Machine-learning estimates, not calculations

- polar orthorhombic HfO2, carbon in place of one oxygen atom next to a chromium interstitial: estimated HSE06 defect-pair binding energy for C_O(+1) + Cr_i(+1) → C_O–Cr_i(+2) 1.79 eV